{"compound": "Y4Be2SO7", "space_group": "#62", "system": "yttrium-on-beryllium antisite", "method": "ML-DD-RSH-CAM", "remark": "further charges may be stable", "transition level above valence band (+1/0) [eV]": 4.61}
{"compound": "Ca5Hf2N6", "space_group": "C2/m", "system": "interstitial N", "method": "ML-DFT-HSE06", "remark": "further charges may be stable", "transition level above valence band (+1/0) [eV]": 0.76}
{"compound": "Zn2SnSiN4", "space_group": "Pmn21", "system": "interstitial H", "method": "ML-r²SCAN with HSE06 band edges", "remark": "further charges may be stable", "transition level above valence band (+1/0) [eV]": 2.51}
{"compound": "Hf2RuPdBi2", "space_group": "#122", "system": "titanium-for-bismuth substitution", "method": "ML-DFT-HSE06", "remark": "further charges may be stable", "transition level above valence band (+1/0) [eV]": 0.07}